Surrogate-model predictions

With ML-r²SCAN+rVV10, we obtain for P63/mmc VP(10-10) on Pnma Cr3C(010) an ideal work of separation of 4.64 J m⁻².
With ML-r²SCAN+rVV10, we obtain for Pm-3m YbHg(110) on P2/c ZnWO4(010) (remark: this method failed a lab check: work of separation) an ideal work of separation of 1.72 J m⁻².
Calculations on P-6m2 NbN(10-10) on Fm-3m SnTe(100) with ML-r²SCAN+rVV10 (remark: this method failed a lab check: work of separation) yield an ideal work of separation of 0.55 J m⁻².
With ML-r²SCAN+rVV10, we obtain for RuAl(100) [Pm-3m] on Cr5B3(112) [I4/mcm] an ideal work of separation of 5.84 J m⁻².
With ML-r²SCAN+rVV10, we obtain for P63/mmc Nb2AlC(0001) on Pm-3m PbTiO3(100) (remark: this method failed a lab check: work of separation) an ideal work of separation of 3.27 J m⁻².
With ML-r²SCAN+rVV10, we obtain for P63/mmc Ti2AlC(0001) on Pmn21 Ag3PSe4(010) (remark: this method failed a lab check: work of separation) an ideal work of separation of 3.13 J m⁻².
With ML-r²SCAN+rVV10, we obtain for V2AlC(0001) [P63/mmc] on ScAs(100) [Fm-3m] an ideal work of separation of 3.04 J m⁻².
Calculations on Li(100) [Im-3m] on NbIr3(100) [Pm-3m] with ML-r²SCAN+rVV10 yield an ideal work of separation of 3.37 J m⁻².
With ML-r²SCAN+rVV10, we obtain for Fm-3m NdS(100) on I4/mcm TiSb2(110) an ideal work of separation of 1.27 J m⁻².
With ML-r²SCAN+rVV10, we obtain for ZrRh3(110) [Pm-3m] on ZrTe(10-10) [P-6m2] an ideal work of separation of 2.57 J m⁻².
Calculations on I41/amd WB(112) on P4/mmm MnPd(001) with ML-r²SCAN+rVV10 yield an ideal work of separation of 4.13 J m⁻².
With ML-r²SCAN+rVV10, we obtain for Im-3m Li(100) on F-43m BP(100) (remark: this method failed a lab check: work of separation) an ideal work of separation of 2.78 J m⁻².